Fr₂HgPdCl₆ (I4/mmm) by ML-r2SCAN+rVV10 → bulk modulus K 25 GPa